# Approximate values from a learned model

C$_{2}$H$_{6}$N$_{4}$S$_{2}$ (C2/c, No. 15) by ML-r2SCAN -> hole mass 5.0 m₀
CoNi2Ag2F10 (P1) by ML-r2SCAN+U -> hole mass 6.8 m₀
Ca$_{2}$LaYAg$_{2}$Te$_{3}$Se$_{3}$ (Pnma, No. 62) by ML-r2SCAN -> hole mass 0.55 m₀
Rb2CdSnTe3O (P-31m) by ML-r2SCAN+rVV10 -> hole mass 0.84 m₀
Cs3KCd2Pb2 (Pm) by ML-r2SCAN -> hole mass 1.42 m₀
Fe$_{2}$W$_{2}$MoO$_{12}$ (C2/c, No. 15) by ML-r2SCAN+U -> hole mass 11.7 m₀
AlSb (R-3m) by ML-r2SCAN+rVV10 -> hole mass 0.43 m₀
Gd$_{3}$SbO$_{3}$ (C2/m, No. 12) by ML-r2SCAN -> hole mass 0.35 m₀
C$_{6}$H$_{18}$N$_{2}$O$_{6}$S$_{2}$Zn (C2/c, No. 15) by ML-r2SCAN+rVV10 -> hole mass 11.8 m₀
TaSbO4 (Cmc21) by ML-r2SCAN -> hole mass 2.29 m₀
Ca6Zn3Sb2N4 (P21/c) by ML-r2SCAN -> hole mass 0.35 m₀
MgZnV2O6 (P-1) by ML-r2SCAN+U -> hole mass 6.0 m₀
CsRbCuBr4 (P21/m) by ML-r2SCAN+rVV10 -> hole mass 1.40 m₀
C$_{8}$H$_{9}$N$_{3}$O$_{3}$ (P2$_{1}$, No. 4) by ML-r2SCAN, averaged at 300 K, over all directions -> average hole effective mass 8.5 m₀
Rb$_{3}$NpF$_{7}$ (Cm, No. 8) by ML-r2SCAN -> hole mass 48 m₀
Fe$_{2}$CuGe$_{9}$S$_{12}$ (P4$_{2}$/m, No. 84) by ML-r2SCAN -> hole mass 3.6 m₀